ML estimates for possibly hypothetical materials (not simulated directly):

Ba2GeO6Ti in Pm-3m, #221 / ML-r²SCAN+rVV10 / electron effective mass: 0.99 m0
W2B (001) contact on ZnSnP2 (110), coincidence cell 4 / ML-r²SCAN+rVV10 with HSE06 band edges (remark: this method failed a lab check) / n-type Schottky barrier: 0.74 eV
RbYS2 (11-20)/trigonal SiO2 (01-11) junction / ML-r²SCAN+rVV10 (remark: this method failed a lab check) / work of separation W_sep: 1.14 J m⁻²
amorphous Fe42Co28B17Ta13 / ML-DFT (r2SCAN) (remark: a learned potential made the glass; the modulus is about 15% above a fully relaxed glass's) / Young's modulus: 174 GPa
Ca2CuPt4Si6 in R3, #146 / ML-hybrid DFT (HSE06) / predicted VBM–CBM gap: 0.00 eV
O8P2PtSr in C2/c, #15, at 300 kelvin / ML-DFT (r2SCAN) / phonon thermal conductivity of the isotopically pure crystal: 3.3 W m⁻¹ K⁻¹
amorphous Hf0.62Y0.38O0.849N0.641 / ML-r²SCAN with HSE06's shift (remark: a learned potential made the glass; this method failed a lab check) / predicted optical band gap (Tauc): 3.36 eV
amorphous (Ta2O5)0.439(PbO)0.46(ZrO2)0.101 / ML-r²SCAN+rVV10 (remark: a learned potential made the glass) / volumetric mass density: 7.80 g cm⁻³
Lu15InZr16O56 in C2, at 300 K / ML-DFT (r2SCAN) / phonon thermal conductivity of the isotopically pure crystal: 5.4 W m⁻¹ K⁻¹
YRhB2O6 in Cmm2 / ML-HSE06, on the structure from r²SCAN+U+rVV10 / ε_∞ (HSE06): 4.20
Ca2GeSiN4 in I-4, C on N's site / ML-hybrid DFT (HSE06) (remark: further charges may be stable) / (0/−1) thermodynamic transition level above the valence band edge: 1.78 eV
Co3Be2Al in P4/mmm, (104) surface / an ML model of the study of adsorption in HSE06+D4 (starting from r²SCAN's structures) / E_ads(S) from HSE06+D4: -2.71 eV